Estimates for ideal, clean interfaces

| crystal | method | remark | W_sep [J m⁻²] |
|---|---|---|---|
| HfB12 (110)/RuTe2 (110) interface | estimated r2SCAN+rVV10 | this method failed a lab check: work of separation | 2.04 |
| LaRh2 (110)/Sr2SnS4 (100) interface | estimated r2SCAN+rVV10 | this method failed a lab check: work of separation | 1.45 |
| CrO2 (100)/RuAl (110) interface | estimated r2SCAN+rVV10 | - | 2.96 |
| P4/mbm Hf3Ge2(110) on P63/mmc Tc(10-11) | estimated r2SCAN+rVV10 | - | 5.05 |
| RhSi (100)/AlTaO4 (010) interface | estimated r2SCAN+rVV10 | this method failed a lab check: work of separation | 1.47 |
| TaAs (001)/BiF3 (010) interface | estimated r2SCAN+rVV10 | this method failed a lab check: work of separation | 2.47 |
| PdGe (101)/Ir3Ge7 (100) interface | estimated r2SCAN+rVV10 | - | 1.92 |
| LaNi2 (100)/NiGe (101) interface | estimated r2SCAN+rVV10 | - | 2.91 |
| Te2O5 (100)/SrSi6N8 (010) interface | estimated r2SCAN+rVV10 | - | 3.42 |
| Al (110)/Co2FeAl (100) interface | estimated r2SCAN+rVV10 | - | 4.64 |
| NiGe (101)/Zn (0001) interface | estimated r2SCAN+rVV10 | - | 2.03 |
| P63/mmc Ti2AlN(0001) on P63/mmc Ru2B3(10-11) | estimated r2SCAN+rVV10 | - | 5.89 |
| YF3 (010)/BaBiO3 (111) interface | estimated r2SCAN+rVV10 | - | 0.97 |
| α-W (100)/Nb2GaC (0001) interface | estimated r2SCAN+rVV10 | - | 5.32 |
| Bi (0001)–CdF2 (110) interface | estimated r2SCAN+rVV10 | this method failed a lab check: a work of adhesion's change between two substrates | 0.48 |
| Co2FeGa (111)/Pt (111) interface | estimated r2SCAN+rVV10 | - | 4.63 |
| Fm-3m MgSe(100) on Cmc21 Ca3Ti2O7(100) | estimated r2SCAN+rVV10 | - | 1.46 |
| Zr2Se (010)/ZnGeAs2 (101) interface | estimated r2SCAN+rVV10 | this method failed a lab check: work of separation | 1.88 |
| WSi2 (101)/LaOBr (001) interface | estimated r2SCAN+rVV10 | this method failed a lab check: work of separation | 0.24 |
| Pm-3m ScPt3(100) on Immm Ti3B4(001) | estimated r2SCAN+rVV10 | - | 4.4 |
| KMgH3 (110)/ZnSe (110) interface | estimated r2SCAN+rVV10 | - | 0.99 |
| As (0001)/TaTe2 (20-1) interface | estimated r2SCAN+rVV10 | - | 0.36 |
| CuS2 (100)/cubic CuI (100) interface | estimated r2SCAN+rVV10 | this method failed a lab check: work of separation | 0.59 |
| Al (001)–ZrSi (111) interface | estimated r2SCAN+rVV10 | this method has passed no lab check, and failed one on pairs that react | 2.44 |